CaB2O4 in Pbcn, interstitial Co by ML-r²SCAN, against HSE06's band edges => defect's deepest level, from the nearer band edge 2.84 eV
C5H12Ga8O8 in I-4 by ML-r²SCAN+rVV10 shifted to the HSE06 gap => refractive index at 589 nm (across c) 1.75
VMn₂Zn in R3m by ML-r2SCAN => permittivity at 633 nm (ε2) 20.4
TiCoRuSn in F-43m by ML-r2SCAN => plasmonic quality −ε1/ε2 at 633 nm 0.04
Sr₂Cr₃O₈ in P-1 by ML-r²SCAN+U => vibrational free energy (600 K) -39 meV/atom
Cs₃Ba₂PaS₆ in C2/m by ML-r2SCAN => r2SCAN gap without the coupling 2.40 eV
C11H20N2O2 in Pc by ML-r²SCAN+rVV10 shifted to the HSE06 gap => refractive index at 589 nm (along c) 1.61
YScMnS₄ in P6₃/m, at T = 300 K by ML-r2SCAN => median free path (heat carriers) 20.4 nm
CrSi₈Zn₂ in C2/m by ML-r2SCAN => lowest plasma frequency 1.22 eV
C10H11MnO3 in P21/m by ML-r²SCAN + SOC => r2SCAN gap with the coupling 3.84 eV
MgNi2TeO6 in Pnnm by ML-r²SCAN+U shifted to the HSE06 gap => Abbe number 34.1
FeRhIn₂ in P4/mmm by ML-r2SCAN => lead of parallel spins over the best other order -67 meV per magnetic atom
Ta₂Mn₃Ru in P6₃/mmc by ML-r2SCAN => resistivity times mean free path along best axis 20.6 ×10⁻¹⁶ Ω m²
Y₄As₂SbS in P3m1 by ML-r²SCAN+rVV10 => colour CIELAB (L*) 63.1
C₆H₁₃F₂Fe₂NO₁₁ in Cc by ML-r²SCAN+U+rVV10 => elastic constant (C44) 10.5 GPa
AmCl₂ in Pnma by ML-r²SCAN+rVV10 => electron density of states mass 0.44 m_e
Sc₃CoMg₂ in P4/mmm by ML-r2SCAN => log moment slope with log volume 0.93
SrC₆ in P6₃/mmc by ML-r2SCAN => colour CIELAB (L*) 85.5
TiRuPdGa in F-43m by ML-r2SCAN => permittivity at 633 nm (ε2) 20.4
NaLaTe₂ in P2₁/m by ML-r2SCAN => predicted least direct gap slope with log volume 2.02 eV
Hf₃Si₅ in P-62m by ML-r²SCAN+rVV10 (remark: probably metallic, and in good metals electrons carry most of the heat) => minimum lattice thermal conductivity 1.03 W/(m K)
CsMg₂BiTe in P-1 by ML-r²SCAN+rVV10 => net magnetic moment 0.000 μB per atom
NiI₃ in R-3 by ML-r²SCAN+U+rVV10 => volume 32.0 Å³ per atom
trigonal BaMg₂As₂(10-11)/rhombohedral LaAlO₃(10-11) interface, lattice match 2 by ML-r²SCAN+rVV10 => interface dipole 0.70 eV